Estimates for ideal, clean interfaces

monoclinic CoGe(100) grown on orthorhombic ZnSb(001)
functional: surrogate r2SCAN+rVV10
remark: this method failed a lab check: work of separation
work of separation: 1.44 J/m²

cubic CsCl(110) grown on cubic NaCl(100)
functional: surrogate r2SCAN+rVV10
work of separation: 0.29 J/m²

MAX-phase Ti2AlN(0001) grown on CrB-type NiB(010)
functional: surrogate r2SCAN+rVV10
work of separation: 4.78 J/m²

hexagonal Pt2Si3(0001) grown on rhombohedral PdCoO2(01-12)
functional: surrogate r2SCAN+rVV10
work of separation: 2.36 J/m²

Pm-3m RuAl(100) on P21/c NdS2(010)
functional: surrogate r2SCAN+rVV10
remark: this method failed a lab check: work of separation
work of separation: 2.93 J/m²

Pbcn W2C(010) on P4/mbm Mo3B2(100)
functional: surrogate r2SCAN+rVV10
work of separation: 5 J/m²

loellingite FeAs2(010) grown on cubic SrS(100)
functional: surrogate r2SCAN+rVV10
work of separation: 0.37 J/m²

orthorhombic PtGe2(010) grown on tetragonal Sn(101)
functional: surrogate r2SCAN+rVV10
work of separation: 1.56 J/m²